# Surrogate-model predictions for materials that may not exist (not calculations)

* AlAs0.75P0.25/Al0.4375Ga0.5625As heterostructure grown on ZnSe(001): ML-HSE06 with spin–orbit coupling (remark: this method failed a lab check) valence band offset of AlAs0.75P0.25 with respect to Al0.4375Ga0.5625As -0.43 eV
* GaAs0.0625Sb0.9375/In0.625Ga0.375As0.8125Sb0.1875 heterostructure grown on AlP0.25Sb0.75(001): ML-HSE06 with spin–orbit coupling (remark: this method failed a lab check) valence band offset of GaAs0.0625Sb0.9375 with respect to In0.625Ga0.375As0.8125Sb0.1875 0.46 eV
* In0.3125Ga0.6875As0.75Sb0.25/GaSb heterostructure grown on InP(001): ML-HSE06 with spin–orbit coupling (remark: this method failed a lab check) valence band offset of In0.3125Ga0.6875As0.75Sb0.25 with respect to GaSb -0.56 eV
* In0.3125Ga0.6875As/Al0.25Ga0.75As0.75Sb0.25 heterostructure grown on InP(001): ML-HSE06 with spin–orbit coupling (remark: this method failed a lab check) valence band offset of In0.3125Ga0.6875As with respect to Al0.25Ga0.75As0.75Sb0.25 -0.11 eV
* In0.375Ga0.625As0.4375Sb0.5625/In0.9375Al0.0625As heterostructure grown on InP(110): ML-HSE06 with spin–orbit coupling (remark: this method failed a lab check) valence band offset of In0.375Ga0.625As0.4375Sb0.5625 with respect to In0.9375Al0.0625As 0.49 eV
* In0.25Ga0.75As0.625Sb0.375/Al0.6875Ga0.3125Sb on In0.25Ga0.75As(001): ML-HSE06 with spin–orbit coupling (remark: this method failed a lab check) valence band offset of In0.25Ga0.75As0.625Sb0.375 with respect to Al0.6875Ga0.3125Sb -0.20 eV
* AlAs0.75P0.25/In0.25Ga0.75P on GaAs(001): ML-HSE06 with spin–orbit coupling (remark: this method failed a lab check) valence band offset of AlAs0.75P0.25 with respect to In0.25Ga0.75P -0.26 eV
* Zn0.1875Cd0.8125Te/CdTe heterostructure grown on HgS(001): ML-HSE06 with spin–orbit coupling (remark: this method failed a lab check) valence band offset of Zn0.1875Cd0.8125Te with respect to CdTe -0.03 eV
* In0.1875Al0.625Ga0.1875As0.5P0.5/In0.625Ga0.375P heterostructure grown on Si0.90625Sn0.09375(110): ML-HSE06 with spin–orbit coupling (remark: this method failed a lab check) valence band offset of In0.1875Al0.625Ga0.1875As0.5P0.5 with respect to In0.625Ga0.375P -0.16 eV
* GaAs/Zn0.75Mg0.25Se heterostructure grown on In0.75Al0.25As(001): ML-HSE06 with spin–orbit coupling (remark: this method failed a lab check) valence band offset of GaAs with respect to Zn0.75Mg0.25Se 1.10 eV
* In0.25Al0.75As0.25P0.75/In0.25Ga0.75As0.75P0.25 heterostructure grown on ZnSe(110): ML-HSE06 with spin–orbit coupling (remark: this method failed a lab check) valence band offset of In0.25Al0.75As0.25P0.75 with respect to In0.25Ga0.75As0.75P0.25 -0.72 eV
* GaAs0.9375Sb0.0625/In0.25Al0.75As heterostructure grown on InP(001): ML-HSE06 with spin–orbit coupling (remark: this method failed a lab check) valence band offset of GaAs0.9375Sb0.0625 with respect to In0.25Al0.75As 0.55 eV
* CdS/In0.8125Al0.0625Ga0.125As heterostructure grown on InP(001): ML-HSE06 with spin–orbit coupling (remark: this method failed a lab check) valence band offset of CdS with respect to In0.8125Al0.0625Ga0.125As -1.42 eV
* InAs0.875P0.125/ZnSe heterostructure grown on In0.3125Ga0.6875As(001): ML-HSE06 with spin–orbit coupling (remark: this method failed a lab check) valence band offset of InAs0.875P0.125 with respect to ZnSe 0.96 eV
* In0.6875Ga0.3125As/Hg0.1875Cd0.8125S0.6875Se0.3125 heterostructure grown on InP(001): ML-HSE06 with spin–orbit coupling (remark: this method failed a lab check) valence band offset of In0.6875Ga0.3125As with respect to Hg0.1875Cd0.8125S0.6875Se0.3125 0.97 eV
* In0.9375Ga0.0625P/AlSb heterostructure grown on MgS0.3125Se0.6875(001): ML-HSE06 with spin–orbit coupling (remark: this method failed a lab check) valence band offset of In0.9375Ga0.0625P with respect to AlSb -0.96 eV